Surrogate-model predictions

3C-SiC, vacancy-mediated Ba diffusion on the Si sublattice, 4- charge state by ML-DFT (r2SCAN) => migration barrier 4.43 eV